Estimated by a model fitted to DFT

Calculations on a missing gallium atom paired with a Co_i interstitial in β-Ga2O3 with ML-predicted HSE06 yield an energy lowering upon pairing, v_Ga(-1) + Co_i(+2) → v_Ga–Co_i(+1) of 2.79 eV.